Estimates from a network trained on simulations for real and hypothetical materials

C2/m Ni3Sn4(001) on R-3m CaCN2(01-12) / ML-r²SCAN+rVV10 with HSE06 band edges (remark: this method failed a lab check) / n-type SBH: 2.59 eV
NbAs(001) deposited on Y2SiO5(20-1) / ML-r²SCAN+rVV10 with HSE06 band edges (remark: this method failed a lab check) / n-type SBH: 1.78 eV
Pd(110) deposited on hexagonal MoS2(0001) / ML-r²SCAN+rVV10 with HSE06 band edges (remark: this method failed a lab check) / n-type SBH: 0.68 eV
Au(110) deposited on InGaP2(100) [zincblende (110)] / ML-r²SCAN+rVV10 with HSE06 band edges (remark: this method failed a lab check) / n-type SBH: 1.00 eV